compound & space group & method & remark & result \\
\hline
70.1SiO2–29.9Ta2O5 glass (mol%) & - & ML-r²SCAN+rVV10 & a learned potential made the glass & avg. bond length 1.789 Å \\
intermetallic YHf2Pd9 & P4/mmm & ML-DFT (r2SCAN) & - & predicted band-gap energy (incl. SOC) 0.00 eV \\
CoGe(BO3)2 & R-3 & ML-DFT (r2SCAN) & - & T_MFA 12.0 K \\
Ba2SiTe5 & Cm & ML-r²SCAN+rVV10 & - & CB1–CB2 separation 0.68 eV \\